Estimates, from a fitted model

# ML-estimated ionisation potential [eV]
ZrS<sub>0.87</sub>Se<sub>1.13</sub> = 6.48
AlIn<sub>2</sub>Sb<sub>3</sub> = 4.82
H<sub>3</sub>C<sub>4</sub>Cl<sub>7</sub> = 8.16
In<sub>7</sub>FeP<sub>8</sub> = 5.32
SbH<sub>5</sub>CI<sub>3</sub>N<sub>2</sub> = 5.64
Ba<sub>3</sub>TeIr<sub>12</sub>Se<sub>24</sub> = 5.18
Mn<sub>11</sub>Sb<sub>4</sub>SBr<sub>10</sub>N<sub>6</sub> = 5.64
K<sub>5</sub>Zn<sub>4</sub>Ge<sub>5</sub>H<sub>4</sub>S<sub>17</sub>N = 6.27
InAs<sub>0.08</sub>P<sub>0.92</sub> (F-43m, cubic) = 5.73
Mg6Cd2Se5S3 = 6.96
Na<sub>4</sub>Li<sub>4</sub>SiSe<sub>6</sub> = 4.89
Ge<sub>2</sub>S<sub>3</sub> = 6.18
MnI = 5.61
ZrSe1.96S0.04 = 6.21
KEuBr<sub>3</sub> (Pnma, orthorhombic) = 5.10
CuGaCr<sub>4</sub>S<sub>7.6</sub>Te<sub>0.4</sub> = 5.62
Cs3CuCl5 = 6.21
SnH<sub>5</sub>CI<sub>3</sub>P<sub>2</sub> = 5.51
Cs<sub>9</sub>Co<sub>3</sub>AsI<sub>3</sub>Br<sub>15</sub> = 5.51
SiH<sub>6</sub>CBr<sub>3</sub>N = 6.70
Mg<sub>2</sub>N<sub>2</sub>Zn = 4.26
Rb<sub>3</sub>In<sub>2</sub>I<sub>9</sub> = 6.44
ZrS<sub>0.2</sub>O<sub>1.8</sub> = 7.36
GeCNH6Br3 = 6.24
CH<sub>6</sub>NPtCl<sub>3</sub> = 6.89
NiCNCl (R3m, rhombohedral) = 7.30
HoH6NSnBr3 = 6.16
BaAgSeF = 4.82
MnTe<sub>0.8</sub>Se<sub>1.2</sub> (Pa-3, cubic) = 5.34
BiO<sub>0.6</sub>I<sub>2.4</sub> (R-3, rhombohedral) = 6.14
Sn0.94Pb0.06Cl2 = 6.77